## ScNaO$_2$ (R$\bar{3}$m), (0001) surface
ML-r²SCAN results
ionization potential: 2.32 eV

## ordered Si$_{0.5}$Ge$_{0.5}$As$_4$Pt (P3$_2$21), (10$\bar{1}$0) surface
ML-r²SCAN results
ionization potential: 5.08 eV

## MnLiF$_3$ (R3c), (11$\bar{2}$0) surface
ML-r2SCAN+U results
ionization potential: 6.34 eV

## TlPb2Cl5 (I4/mcm), (001) surface
ML-r2SCAN+rVV10 results
ionization potential: 6.56 eV